Rough figures, taken from calculations and perturbed at random.

Note that the approximate r2SCAN (Ansatz, on a learned potential's structure, coarse mesh) per-defect segregation energy for a Σ19(116) grain boundary in W with B in hole 2 is -3.5 eV.
This section concerns hexagonal WC(10-10) on a cubic AgCl(100) substrate (remark: this method failed a lab check: a barrier's change between two metals on one substrate), whose Schottky barrier Φ_p in approximate r2SCAN+rVV10 with HSE06 band edges is about 0.8 eV.
Turning to a defect pair of a C-on-O substitution and an O vacancy defect in monoclinic hafnium dioxide (P2_1/c) (remark: C_O–v_O(+6) may not be converged), the approximate hybrid DFT (HSE06) metastable (+7/+6) charge transition level above the VBM amounts to about 1.28 eV.
Estimated valence-band offset (In0.125Al0.5Ga0.375As0.9375P0.0625 minus GaAs) for the interface of In0.125Al0.5Ga0.375As0.9375P0.0625 with GaAs on a (001) GaAs substrate (approximate HSE06 with spin–orbit coupling): about -0.39 eV.
Within approximate r2SCAN+rVV10 with HSE06 band edges, the conduction-band offset (AlInP2 minus FeS2) for P-4m2 AlInP2(001) [zincblende (100)] on Pa-3 FeS2(100) comes to about 1.52 eV.
In the approximate DFT (r2SCAN) description of Si on Al's site next to a vacancy of Al in rhombohedral LaAlO3 (R-3c), the lowest energy found relative to the nearest-neighbour configuration for defects 5.37 Å apart in charge state -2 is about 0.54 eV.
If approximate hybrid DFT (HSE06) is used for La on Al's site next to interstitial Cu in alpha-Al2O3 (R-3c), the resulting complex binding energy (neutral defects, positive = bound) is 0.30 eV.
Approximate DFT (r2SCAN) predicts the E_seg (relative to bulk GaN) for the Zn-for-Al or Zn-for-Ga substitution at the heterointerface of AlN on (0001)-oriented GaN (2.85×10¹⁴ cm⁻²) to be about -0.1 eV.
Using approximate hybrid DFT (HSE06), we find that the complex binding energy (Fermi energy at mid-gap, positive = bound) for a defect pair of a Hf-on-Ge substitution and a N-on-O substitution in alpha-quartz germanium oxide (P3_121) is -0.65 eV.
This section concerns Al for Si in plane 2 (site 2, with 2 Ge and 2 Si as neighbours) at a contact of amorphous Ti0.50(Si,Ge)0.50 on Si0.5Ge0.5, sample 3, whose electron barrier height shift in approximate r2SCAN (Ansatz, on VASP's structure) is 0.19 eV.
Approximate hybrid DFT (HSE06) puts the complex binding energy (neutral defects, positive = bound) for a defect pair of a Ga-on-Zn antisite and a Zn vacancy defect in indium gallium zinc oxide (InGaZnO4) (P2/m, atomically ordered alloy) (remark: the host may rearrange around v_Zn(0)) at about 2.4 eV.
